Formula; Symmetry; System; Method; Remark; Result
monoclinic Cd₂LuTaO₆; P2₁/c; -; ML-r2SCAN; without LO-TO splitting; highest zone-center phonon 790 cm-1
trigonal Ba₃Cd₂Ga₄Ge₂; P3̄m1; (0001) face; ML-RPBE; -; adsorption energy of N by RPBE 0.48 eV
orthorhombic InPO₄(010) with a rock-salt KI(100) overlayer; -; -; ML-r2SCAN+rVV10; this method failed a lab check; work of separation 0.54 J/m²
amorphous Se65Al35 oxynitride with 13% N; -; -; ML-r2SCAN; a learned potential made the glass; formation energy -1.91 eV/atom
S-Te-Ge-Se glass (32 at.% Te, 27 at.% Ge and 9 at.% Se, balance S); -; -; ML-r2SCAN; a learned potential made the glass; static dielectric constant 11.9
Sb-Te-As glass (37 at.% Te and 16 at.% As, balance Sb); -; -; an ML model of a learned potential; -; density 5.99 g/cm³
monoclinic molybdic anhydride; P2₁/c; titanium substituting for molybdenum (Ti(Mo)); an ML model of the study of a defect (r2SCAN, against HSE06's band edges); further charges may be stable; defect's formation energy in mid-gap, under the growth that favours it 2.93 eV
orthorhombic K₅As₃O₁₀; P2₁2₁2₁; neodymium substituting for potassium (Nd(K)); ML-r2SCAN with HSE06 band edges; "further charges may be stable; 4f levels left out"; transition level above valence band (+1/0) 3.87 eV
AuSbSe; Pca21; -; ML-r2SCAN+rVV10; -; shear modulus 16.0 GPa
hexagonal UAuSi; P6̄m2; -; ML-r2SCAN; -; plasma frequency 2.12 eV
triclinic Sc₉Al₂InN₁₂; P1̄; nitrogen self-interstitial (Nᵢ); ML-r2SCAN with HSE06 band edges; further charges may be stable; transition level above valence band (0/-1) 1.09 eV
In₀.₁₂₅Al₀.₅Ga₀.₃₇₅As–InGaP (In fraction 0.3125) heterointerface (substrate: GaAs(001)); -; -; ML-HSE06 + spin-orbit coupling; this method failed a lab check; hole barrier from the first layer into the second 0.19 eV